In0.0625Al0.9375Sb/InAs on GaSb(001) was studied in ML-HSE06+SOC (remark: this method failed a lab check), where its valence band offset of In0.0625Al0.9375Sb with respect to InAs equals 0.26 eV.
Within ML-r²SCAN, crystalline W3MoC4 on amorphous HfO2 (remark: a learned potential made the glass) is found to have a W_sep (unrelaxed) of 1.62 J/m^2.
Ag2Ga2Na6Se11 [P21] was studied in ML-r2SCAN+rVV10, where its ΔHf equals -0.77 eV atom⁻¹.
PrBr3(10-10) on a rhombohedral GeTe(11-20) substrate was studied in ML-r2SCAN+rVV10 with HSE06 band edges (remark: 4f levels left out), where its valence band offset of PrBr3 with respect to GeTe equals -2.90 eV.
Within ML-r²SCAN, Al7Fe2Co3Ge3C4 [P-42m] is found to have a ΔHf of -0.08 eV atom⁻¹.
Within ML-HSE, ScBa2TeO6 [Fm-3m] is found to have a predicted band gap of 0.00 eV.
Within an ML model of a learned potential, amorphous Si28.2Mg8.9O57.8N5 is found to have a mass density of 2.44 g/cm3.
t-HfO2(100) on a BiGaO3(010) substrate, lattice match 4 was studied in ML-r2SCAN+rVV10 with HSE06 band edges, where its valence band offset of HfO2 with respect to BiGaO3 equals -0.84 eV.
Within ML-r2SCAN with HSE06 band edges, a nitrogen dopant on an oxygen site (NO) in Al2SnB2O6F2 [I41/amd] (in the growth limit that most favours this defect) (remark: further charges may be stable) is found to have a defect formation enthalpy with the Fermi energy at midgap of 1.94 eV.
In0.3125Al0.6875N/Al0.4375Ga0.5625N on GaN(0001) was studied in ML-HSE06+SOC (remark: this method failed a lab check), where its valence band offset of In0.3125Al0.6875N with respect to Al0.4375Ga0.5625N equals 0.28 eV.
Within ML-r2SCAN+U, FeAlSr2Ba2O8 [P21/m] is found to have an effective mass (holes) of 3.08 m_0.
W(110)/ZnAl2O4(001) was studied in ML-r2SCAN+rVV10 (remark: this method failed a lab check), where its interfacial cleavage energy equals 1.24 J/m^2.
amorphous Zr21.6La10.2Hf7.5O35.2N25.5 was studied in ML-r2SCAN+rVV10 (remark: a learned potential made the glass), where its mass density equals 6.49 g/cm3.
A fluorine dopant on an oxygen site (FO) in double perovskite YSr2SbO6 (in the growth limit that most favours this defect) was studied in ML-r2SCAN with HSE06 band edges (remark: further charges may be stable), where its defect formation enthalpy with the Fermi energy at midgap equals 0.68 eV.
TiN5Ga2 [I4/mmm] was studied in ML-r²SCAN, where its modulus of elasticity in shear equals 64 GPa.
Within ML-DD-RSH-CAM, antisite neodymium on the tungsten sublattice (NdW) in W2Nd2O9 [P-1] (remark: further charges may be stable; 4f levels left out) is found to have a (1+/0) donor level above the valence band of 2.12 eV.
Within an ML model of a dielectric-dependent hybrid+SOC, BaTiO3/LaScO3, (001) orientation, at the in-plane lattice constant of KTaO3 (remark: this method failed a lab check) is found to have a valence band offset of BaTiO3 with respect to LaScO3 of 0.23 eV.
Si on Ga's site in GaPHCl [P-3m1] was studied in ML-HSE (remark: further charges may be stable), where its (1+/0) donor level above the valence band equals 2.56 eV.
Within ML-r2SCAN+D3, amorphous germanium-antimony-selenium (41 at.% Ge, 19 at.% Sb and 40 at.% Se) (remark: a learned potential made the glass) is found to have a ΔEf of -0.05 eV atom⁻¹.
Within ML-r²SCAN, TiCa2O4 [C2/m] is found to have a r2SCAN high-frequency relative permittivity of 3.97.
Within ML-r²SCAN, a dilute Mo solute in Mg (magnesium) [Im-3m] is found to have a solution energy referenced to the solute's elemental chemical potential of 1.55 eV.
Within an ML model of a learned potential, amorphous S53La40Ti7 oxide is found to have a mass density of 4.25 g/cm3.
The (100) surface of Pb3MgO2(O2)2 [P21/c] was studied in ML-r2SCAN+U+rVV10, where its ionization energy equals 5.79 eV.
Within ML-r2SCAN+rVV10, Ni3Si(111) grown on LaPd3(110) (remark: this method failed a lab check) is found to have a work of separation (WoS) of 3.33 J/m^2.